Estimated by a model fitted to DFT

[ML-estimated HSE06] zinc-blende SiC, S atom occupying a Si site beside an O_Si substitution: binding energy (attraction positive) for O_Si(0) + S_Si(0) → O_Si–S_Si(0) = 1.48 eV